Estimates for ideal, clean interfaces

Within ML-r2SCAN+rVV10, I4/mmm In(101) on P63/mmc C(0001) is found to have a work of separation of 0.3 J/m².

Within ML-r2SCAN+rVV10, W(111) (Im3̄m)/cubic InAs(111)A (remark: this method failed a lab check: work of separation) is found to have a work of separation of 2.91 J/m².

rhombohedral CuCrO₂(11̄02)/tetragonal PbTiO₃(210) was studied in ML-r2SCAN+rVV10, where its work of separation equals 1.36 J/m².

cubic ScAl₃(100)/tetragonal PbClF(001) was studied in ML-r2SCAN+rVV10 (remark: this method failed a lab check: work of separation), where its work of separation equals 0.88 J/m².

Within ML-r2SCAN+rVV10, orthorhombic ScGe₂(021)/cubic K₂Se(110) (remark: this method failed a lab check: work of separation) is found to have a work of separation of 0.61 J/m².

orthorhombic Ag₃Sn(100)/cubic GaSb(110) was studied in ML-r2SCAN+rVV10 (remark: this method failed a lab check: work of separation), where its work of separation equals 1.08 J/m².

CoAl(110) bonded to C49-type TiSi₂(111) was studied in ML-r2SCAN+rVV10 (remark: this method has passed no lab check, and failed one on pairs that react), where its work of separation equals 3.12 J/m².

cubic TmIn₃(110)/orthorhombic Sb₂Se₃(100) was studied in ML-r2SCAN+rVV10 (remark: this method failed a lab check: work of separation), where its work of separation equals 1.25 J/m².

orthorhombic Cu₃Ge(001)/orthorhombic NiSi(011) was studied in ML-r2SCAN+rVV10, where its work of separation equals 2.43 J/m².

Within ML-r2SCAN+rVV10, I4/mmm Bi2O2Te(112) on P-6c2 BaTiSi3O9(0001) is found to have a work of separation of 0.97 J/m².

Within ML-r2SCAN+rVV10, F-43m BAs(111)A on R-3m NaYS2(0001) is found to have a work of separation of 0.34 J/m².

Within ML-r2SCAN+rVV10, Pm-3m HfRu(110) on I4/mcm Mo2B(211) is found to have a work of separation of 4.6 J/m².

hexagonal Mg(101̄0)/cubic YB₁₂(110) was studied in ML-r2SCAN+rVV10, where its work of separation equals 2.52 J/m².

Within ML-r2SCAN+rVV10, I4/mcm Mo5Si3(110) on Pm-3m TiRu(110) is found to have a work of separation of 4.48 J/m².

orthorhombic Pd₃B(001)/cubic La(110) was studied in ML-r2SCAN+rVV10, where its work of separation equals 3.37 J/m².

rhombohedral Bi₃Se₄(0001)/orthorhombic VB(001) was studied in ML-r2SCAN+rVV10, where its work of separation equals 2.01 J/m².

hexagonal Mo₂GaC(0001)/tetragonal CuAlSe₂(110) was studied in ML-r2SCAN+rVV10 (remark: this method failed a lab check: work of separation), where its work of separation equals 2.54 J/m².

tetragonal La₂O₂Te(101)/cubic GaAs(111)A was studied in ML-r2SCAN+rVV10, where its work of separation equals 0.85 J/m².

cubic Rh(111)/cubic ScB₁₂(111) was studied in ML-r2SCAN+rVV10, where its work of separation equals 5.69 J/m².

I4/mcm Ta2B(101) on Fm-3m Al(111) was studied in ML-r2SCAN+rVV10, where its work of separation equals 3.7 J/m².

tetragonal Nb₃B₂(100)/cubic Co(111) was studied in ML-r2SCAN+rVV10, where its work of separation equals 4.62 J/m².

P63/mmc Ta4AlC3(0001) on P42/mnm IrO2(100) was studied in ML-r2SCAN+rVV10, where its work of separation equals 5.25 J/m².

cubic Nb(100)/hexagonal SrPd₅(101̄0) was studied in ML-r2SCAN+rVV10, where its work of separation equals 5.03 J/m².

Fm-3m Pb(100) on Amm2 KNbO3(100) was studied in ML-r2SCAN+rVV10 (remark: this method failed a lab check: work of separation), where its work of separation equals 0.26 J/m².